Output of a DFT surrogate (not calculations):

Q: What does ML-r2SCAN+rVV10 give for the rutile-structured SiO$_2$(100)–Cu(111) interface (remark: this method failed a lab check)?
A: The work of separation is 0.37 J/m².